Wherever a method is named below, the value is a machine-learned estimate of what it would give, not a calculation or measurement. Some random noise has been added.

If ML-predicted HSE06 is used for P on O's site next to interstitial Na in Cu2O (Pn-3m), the resulting pairing energy for neutral defects (energy released on pairing) is 1.83 eV.
The ML-predicted HSE06 interstitial trapping energy for α-germanium containing the F_i defect attached to a dopant-vacancy complex of composition Sn4V (remark: all defects neutral) is 1.88 eV.
The ML-predicted HSE06 number for the pairing energy (isolated defects minus complex) for neutral pair from neutral constituents of a Cl-on-O substitution complexed with a Fe-on-Si substitution in zircon-type ZrSiO₄ is 5.5 eV.
Result for a magnesium substitutional on boron adjacent to a boron vacancy in BN (F-43m, #216), ML-predicted HSE06 level, complex binding energy (neutral defects, isolated defects minus complex): 1.7 eV.
We consider a Ni–Sb defect pair (Ni_Si–Sb_C) in zincblende silicon carbide, for which the ML-predicted HSE06 binding energy (positive if they attract) (between neutral defects) is 3.5 eV.
The ML-predicted HSE06 binding energy E_b (energy cost of separating the pair) for neutral pair from neutral constituents for an O-site vacancy adjacent to a P dopant on an O site in antiferrodistortive strontium titanium trioxide is 2.9 eV.
Modelling the nearest-neighbour configuration of La occupying one Te site and an added F atom on top of the layer in monolayer molybdenum ditelluride (remark: all defects neutral) with ML-predicted HSE06, one finds that the pairwise binding energy is 2.90 eV.
ML-predicted r2SCAN predicts the relaxed separation work (lower of the values for leaving the impurity on the film or on the substrate) for the cobalt(0001)/zirconia(101) (tetragonal zirconia structure) interface after the addition of a sheet density of 4.4e14 F atoms per cm² (remark: not checked against measurements) to be 1.16 J m-2.
Using ML-predicted r2SCAN+rVV10, we find that the work of separation (relaxed, with the impurity staying on whichever surface gives the lower energy) for gallium(010) bonded to thorium dioxide (110) (fluorite type) with F at 2.7 atoms per nm² in between (remark: this method failed a lab check: a work of adhesion's change between two substrates) is 1.3 J m-2.
The ML-predicted HSE06 number for the binding energy (positive if they attract) (between neutral defects) of the Zn_Si–As_C center in 4H-carborundum is about 3.4 eV.
Question: For the C interstitial located at the germanium(100)/Hf5Sn3 boundary (remark: an idealized interface), what is the segregation energy (energy change on moving the dopant from inside the semiconductor to its most stable interface site) in ML-predicted r2SCAN? Answer: about -3.2 eV.
In this work, the relaxed film-substrate work of separation for the interface between titanium nitride (001) and titanium dioxide (100) (rutile structure) containing 9.9 atoms of B per square nanometre (remark: not checked against measurements) at the ML-predicted r2SCAN level is 0.8 J m-2.
The value we adopt for the ML-predicted HSE06 interstitial-to-cluster binding energy of one S atom in an interstitial position trapped by the B3V complex in diamond cubic Si (Fd-3m) (remark: all defects neutral) is 5.62 eV.
For a pair made of a N-on-O substitution and a Zn-on-In substitution in bixbyite In$_2$O$_3$ (Ia$\bar{3}$), the binding energy (positive if they attract) (between neutral defects) expected from ML-predicted HSE06 is 0.32 eV.
Modelling a defect pair of a Te substitutional on O and a Si substitutional on O in anatase (titanium dioxide) with ML-predicted HSE06, one finds that the pairing energy (isolated defects minus complex) for neutral pair from neutral constituents is -0.1 eV.
Entry for Ba on Zn's site next to interstitial Ta in zinc-blende ZnSe (F-43m): ML-predicted HSE06 pairing energy (positive means attraction) for neutral defects = about 0.8 eV.
